These calculated values have been blurred a little, so none is exact

Cl_i migration in diamond-cubic carbon (q = +1) was studied in approximate r2SCAN meta-GGA, where its migration barrier (in all three dimensions) equals 0.76 eV.
Within approximate r2SCAN meta-GGA, Ta_i migration in zinc-blende ZnS (q = +2, unpaired electrons: 3) (remark: If the spin changes on the way, to 1 unpaired electrons, the barrier in r2SCAN could be as low as 1.21 eV; If the spin changes on the way, to 1 unpaired electrons, the barrier in HSE06 could be as low as 1.48 eV) is found to have a migration barrier (in all three dimensions) of 1.62 eV.
Within approximate HSE06 hybrid DFT, Mn migration by the interstitial mechanism in In2O3 (space group Ia-3) (bixbyite, charge +2, unpaired electrons: 5) is found to have a migration barrier (in all three dimensions) of 1.14 eV.
Within approximate r2SCAN meta-GGA, Bi migration by the vacancy mechanism in Si (space group Fd-3m) (diamond-cubic, on Si's site, paired with a vacancy of Si, charge -1, unpaired electrons: 2) (remark: If the spin changes on the way, to 0 unpaired electrons, the barrier in r2SCAN could be as low as 1.65 eV; If the spin changes on the way, to 0 unpaired electrons, the barrier in HSE06 could be as low as 1.52 eV) is found to have a migration barrier (in all three dimensions) of 2.56 eV.
Within approximate r2SCAN meta-GGA, La_i migration in fluorite-type calcium fluoride (q = +3) is found to have a migration barrier (in all three dimensions) of 3.19 eV.
Within approximate r2SCAN meta-GGA, Br_i migration in diamond-cubic germanium (q = +1) is found to have a migration barrier (in all three dimensions) of 1.37 eV.
Within approximate r2SCAN meta-GGA, N migration by the interstitial mechanism in SiO2 (space group P3221) (α-quartz, charge -3) (remark: r2SCAN's barrier changed by +0.39 eV from the smaller supercell to the larger, so it may not be converged in the cell's size; In r2SCAN another form that isn't compact lies up to 0.2 eV below the one that the barrier counts from; The lowest form's or the saddle's largest moves, in the smaller cell and then in HSE06, add up to over 0.8 Å, so HSE06's value is less sure) is found to have a migration barrier (in all three dimensions) of 2.25 eV.
Within approximate HSE06 hybrid DFT, Cl migration by the interstitial mechanism in ZrO2 (space group P21/c) (monoclinic, charge -1) (remark: The r2SCAN search in 240 sites also met a path whose top is at only about 1.1 eV) is found to have a migration barrier (within the (1 0 0) plane) of 2.13 eV.
Diffusion of the Sn_Si-V_Si complex in 3C-silicon carbide (q = +1, unpaired electrons: 1) was studied in approximate HSE06 hybrid DFT, where its migration barrier (in all three dimensions) equals 8.13 eV.
Within approximate r2SCAN meta-GGA, Ru_i migration in bulk 2H-tungsten disulfide (q = 0, unpaired electrons: 2) is found to have a migration barrier (within the (0 0 1) plane) of 0.59 eV.
Within approximate HSE06 hybrid DFT, Zr_i migration in bulk 2H-molybdenum disulfide (q = 0) (remark: In r2SCAN a form with the displaced host atom further from the guest, or the host further rearranged, lies up to 0.3 eV below the lowest compact form) is found to have a migration barrier (within the (0 0 1) plane) of 0.89 eV.
S migration by the interstitial mechanism in YOF (space group R-3m) (rhombohedral, charge -2) was studied in approximate r2SCAN meta-GGA (remark: In r2SCAN a form with the displaced host atom further from the guest, or the host further rearranged, lies up to 0.2 eV below the lowest compact form), where its migration barrier (within the (0 0 1) plane) equals 1.13 eV.